Machine-learning estimates, not calculations

Crystal & Theory & Remark & Interfacial work of separation [J/m²] \\
\hline
CsPbBr$_3$(100) [Pm$\bar{3}$m] covered by Sr$_2$Sn(001) [Pnma] & surrogate r²SCAN+rVV10 & - & 1.1 \\
Al(001) on OsB2(210) (ruthenium diboride structure) & surrogate r²SCAN+rVV10 & this method has passed no lab check, and failed one on pairs that react & 2.74 \\
GaSb(110) [F$\bar{4}$3m] covered by Ag(110) [Fm$\bar{3}$m] & surrogate r²SCAN+rVV10 & this method failed a lab check: work of separation & 1.11 \\
Mo(110) [Im$\bar{3}$m] covered by LaCu$_2$(0001) [P6/mmm] & surrogate r²SCAN+rVV10 & - & 3.66 \\
I-42d CuAlSe2(101) on Fm-3m ThO2(111) & surrogate r²SCAN+rVV10 & - & 0.67 \\
Rh$_2$P(111) [Fm$\bar{3}$m] covered by Re(10$\bar{1}$0) [P6$_3$/mmc] & surrogate r²SCAN+rVV10 & - & 3.61 \\
NiAl(111) [Pm$\bar{3}$m] covered by Al(110) [Fm$\bar{3}$m] & surrogate r²SCAN+rVV10 & - & 3.6 \\
Tm(0001) [P6$_3$/mmc] covered by MoP$_2$(010) [Cmc2$_1$] & surrogate r²SCAN+rVV10 & - & 3.49 \\
LuRh$_2$(100) [Fd$\bar{3}$m] covered by FeNi$_3$(100) [Pm$\bar{3}$m] & surrogate r²SCAN+rVV10 & - & 3.82 \\
6H SiC(0001)B covered by RuAs$_2$(001) [Pnnm] & surrogate r²SCAN+rVV10 & - & 3.43 \\
P6222 NbGe2(0001) on P63/mmc Ti3Al(0001) & surrogate r²SCAN+rVV10 & - & 4.44 \\
YGe(001) [Cmcm] covered by TmMg(100) [Pm$\bar{3}$m] & surrogate r²SCAN+rVV10 & - & 2.07 \\
Li$_2$Se(110) [Fm$\bar{3}$m] covered by CuAlTe$_2$(103) [I$\bar{4}$2d] & surrogate r²SCAN+rVV10 & - & 0.33 \\
Pnnm PtGe2(101) on Fm-3m CaTe(100) & surrogate r²SCAN+rVV10 & this method failed a lab check: work of separation & 1.02 \\
CoSn$_2$(101) [I4/mcm] covered by HfTe$_2$(0001) [P$\bar{3}$m1] & surrogate r²SCAN+rVV10 & - & 0.36 \\
GeS(001) [Pnma] covered by C(110) [Fd$\bar{3}$m] & surrogate r²SCAN+rVV10 & - & 1.65 \\
CoSn(20$\bar{2}$1) [P6/mmm] covered by LuMg(110) [Pm$\bar{3}$m] & surrogate r²SCAN+rVV10 & - & 2.71 \\
Dy$_2$O$_2$Te(101) [I4/mmm] covered by Co$_2$Al$_9$(001) [P2$_1$/c] & surrogate r²SCAN+rVV10 & this method failed a lab check: work of separation & 1.48 \\
Ti$_5$Si$_3$(10$\bar{1}$1) [P6$_3$/mcm] covered by CrSb(0001) [P6$_3$/mmc] & surrogate r²SCAN+rVV10 & - & 2.97 \\
Na(100) [Im$\bar{3}$m] covered by V$_5$Si$_3$(100) [I4/mcm] & surrogate r²SCAN+rVV10 & - & 1.38 \\
P63/mmc Zn(10-10) on P6/mmm ThIr5(11-21) & surrogate r²SCAN+rVV10 & - & 3.68 \\
Im-3m Fe(110) on P42/n Nb3Si(110) & surrogate r²SCAN+rVV10 & - & 4.92 \\
ZrNi$_3$(0001) [P6$_3$/mmc] covered by NdCd(111) [Pm$\bar{3}$m] & surrogate r²SCAN+rVV10 & - & 3.15 \\
Bi$_2$Al$_4$O$_9$(010) [Pbam] covered by W(110) [Im$\bar{3}$m] & surrogate r²SCAN+rVV10 & this method failed a lab check: work of separation & 1.85 \\